Surrogate-model predictions

4H-SiC, N on the C site paired with a C vacancy with charge 0 / ML-estimated HSE06 / diffusion barrier 3.81 eV
monoclinic HfO2 (space group P21/c), interstitial Co next to a N interstitial / ML-predicted HSE06 / pair binding energy (Co_i(+2) + N_i(-1) → Co_i–N_i(+1)) 1.23 eV
theta-Al2O3, single Al vacancy and La on the Al sublattice side by side / estimated HSE06 (remark: shallow levels aren't counted) / position of the +2/+1 level above the VBM 0.54 eV